Q: What does ML-r²SCAN give for amorphous B16Te49S35 (remark: a learned potential made the glass)?
A: The static dielectric constant is 20.

Q: What does ML-r²SCAN give for amorphous Se74Y19Ti7 oxynitride with 13% N (remark: a learned potential made the glass)?
A: The formation energy is -1.9 eV/atom.

Task: estimate the ML-HSE result for Li_{Mg} in barium magnesium carbonate [R-3] (remark: further charges may be stable).
Answer: transition level above valence band (0/-1) 0.6 eV

Q: What does ML-r2SCAN+rVV10 give for Hf5Sn2 [Ibam]?
A: The shear modulus is 45 GPa.

Task: estimate the ML-r²SCAN result for the (100) surface of Ti4Ir2O [Fd-3m].
Answer: work function 3.7 eV

Q: What does ML-HSE06 + SOC give for ZnSe0.6875Te0.3125/GaAs0.625P0.375 on InP(001) (remark: this method failed a lab check)?
A: The electron barrier from the first layer into the second is -0.2 eV.

Task: estimate the ML-r2SCAN+rVV10 result for pentamolybdenum trisilicide (110)/SrAgP(10-14), lattice match 2 (remark: this method failed a lab check).
Answer: work of separation 2.2 J/m²

Task: estimate the ML model of a learned potential result for amorphous 37MgO·15.6Al2O3·26.6SrO·20.8SiO2.
Answer: density 3.3 g/cm³

Q: What does ML-r2SCAN with HSE06 band edges give for ScAs on In2AsP(001) (remark: this method failed a lab check)?
A: The electron barrier is 0.0 eV.

Q: What does ML-r²SCAN give for the (210) face of TiOs2O6 [Pbcn]?
A: The work function is 5.4 eV.

Task: estimate the ML-r²SCAN result for CaY3RhMg3Si4 [R3].
Answer: bulk modulus 74 GPa

Q: What does ML-HSE give for Na4Mg3Al2Hg2PbCl20 [R3]?
A: The estimated band gap is 3.7 eV.

Task: estimate the ML-r²SCAN result for Y2Pt2In3 [C2/m].
Answer: shear modulus 41 GPa

Task: estimate the ML-r2SCAN+U result for Li6MnO4 [Pnma].
Answer: hole mass 14 m_e

Q: What does ML-r²SCAN give for Mg16Sc3Ga8Cu8Ni4 [I4/mmm]?
A: The plasma frequency is 3.9 eV.

Task: estimate the ML-r2SCAN+rVV10 result for ML hafnium disulfide on a bismuth(01-12) electrode.
Answer: unrelaxed work of separation 0.3 J/m²